Machine-learning estimates, not calculations

Task: estimate the surrogate r2SCAN+rVV10 result for V(110) on top of RuO2(100) (remark: this method has passed no lab check, and failed one on pairs that react).
Answer: W_sep 5.9 J/m2

Q: What does surrogate r2SCAN+rVV10 give for a rhombohedral LaCuO3(01-12)/α-CdP2(100) stack (remark: this method failed a lab check: work of separation)?
A: The W_sep is 2.4 J/m2.